compound; space group; functional; FM stabilisation energy against the most favourable competing order [meV per magnetic atom]
Gd8In7SbO24; P-1; ML-r2SCAN+U; -3
Ta2Ni3Al; P63/mmc; ML-r2SCAN+rVV10; 8
Cu(HF2)3; P-1; ML-r2SCAN+U; -2
SrMn2O4; Pbcn; ML-r2SCAN+U; -56